Estimates from a network trained on simulations for materials that may not exist (not calculations).

ML-r2SCAN run on ScCu2O4 [I4_1/a] (remark: without LO-TO splitting) finished: highest Γ-point phonon frequency = 667 cm⁻¹
ML-r2SCAN run on Ba2GeWO8 [I-4] finished: modulus of rigidity = 24.7 GPa